Q: What does ML-r2SCAN give for Cs2LiPO4 (space group Cmc21)?
A: The static dielectric constant κ is 7.5.

Task: estimate the ML-r2SCAN+U and HSE06 result for GeVF8 (space group Pmna, #53).
Answer: static dielectric constant κ 5.56

Task: estimate the ML-r2SCAN result for dysprosium titanate (Dy2Ti2O7) (space group Fd-3m, #227).
Answer: static dielectric constant κ 175

Q: What does ML-r2SCAN+U and HSE06 give for Ti2TaO6 (space group P-421m)?
A: The static dielectric constant κ is 83.

Task: estimate the ML-r2SCAN+U and HSE06 result for Sr2Al6V6O23 (space group P6_3, #173).
Answer: static dielectric constant κ 14.4

Q: What does ML-r2SCAN and r2SCAN+rVV10 give for Hf2MnBi6Se22N4 (space group P-1, #2)?
A: The static dielectric constant κ is 27.4.

Task: estimate the ML-r2SCANh result for InGa3O6 (space group C2, #5).
Answer: static dielectric constant κ 10.9

Q: What does ML-PBE0 give for Am2C2O7 (space group C2/m, #12)?
A: The static dielectric constant κ is 10.8.

Q: What does ML-r2SCAN give for BeSiAs2 (space group Pnma, #62)?
A: The static dielectric constant κ is 11.1.

Q: What does ML-r2SCAN give for Li3LaSb2 (space group P-3m1, #164)?
A: The static dielectric constant κ is 26.7.

Q: What does ML-r2SCAN+U give for RaTaNbO6 (space group P4_2/m, #84)?
A: The static dielectric constant κ is 35.2.

Task: estimate the ML-r2SCAN result for KV2SbO8 (space group Pnma).
Answer: static dielectric constant κ 8.8